Surrogate-model predictions

compound  method  W_sep [J m-2]
PtGe (011) on top of WB2 (0001)  surrogate r2SCAN+rVV10  3.6
Cmcm BaPd(010) on Fm-3m ZrN(100)  surrogate r2SCAN+rVV10  0.8